Estimated by a model fitted to DFT

wurtzite GaN, one O atom in an interstitial position next to one N atom in an interstitial position; ML-estimated HSE06 (remark: shallow levels aren't counted); transition level above valence band (-1/-2): 3.18 eV
θ-Al2O3, In on Al's site next to Si on Al's site; ML-estimated HSE06; binding energy with pair and constituents neutral: 0.18 eV
monoclinic HfO2, As on the Hf site next to Te replacing an O atom; surrogate HSE06; binding energy for E_F pinned at the host's own trapped hole's level: -0.86 eV
β-Ga2O3, nearest-neighbor pair of interstitial gallium and rhenium replacing a gallium atom; ML-HSE06 (remark: shallow levels aren't counted); (+3/+1) level measured from the valence band maximum: 3.45 eV
rhombohedral LaAlO3, substitutional Fe on the La sublattice beside Ca in place of one La atom; ML-estimated HSE06 (remark: shallow levels aren't counted); ε(+2/+1) − E_V: 0.19 eV
zinc-blende CdTe (F-43m), nearest-neighbor pair of interstitial H and Mg in place of one Cd atom; ML-estimated HSE06; binding energy (positive if they attract) (Mg_Cd(0) + H_i(-1) → Mg_Cd–H_i(-1)): 0.13 eV
C (Fd-3m), nearest-neighbour pair of the As_C substitutional defect and interstitial Li; surrogate HSE06 (remark: shallow levels aren't counted); transition level below conduction band (+2/+1): 2.74 eV
bulk hexagonal BN, complex of a Ca atom occupying a B site and an extra, interstitial K atom; estimated HSE06; complex binding energy with E_F at the valence band's top: 0.46 eV
zinc-blende GaAs, interstitial I atom [-1]; estimated r2SCAN; energy barrier for diffusion (excluding formation): 0.94 eV
α-BeO, complex of Ga replacing an O atom and Re on the Be site; estimated HSE06 (remark: shallow levels aren't counted); +6/+5 thermodynamic level below the CBM: 8.74 eV
zincite (ZnO), 1NN complex of C occupying one O site with an extra C atom between lattice sites; surrogate HSE06 (remark: shallow levels aren't counted); location of ε(+2/+1) above the valence band edge: 0.93 eV
m-ZrO2, N on O's site next to P on Zr's site; estimated HSE06 (remark: shallow levels aren't counted); thermodynamic 0/-2 level above the valence band: 4.47 eV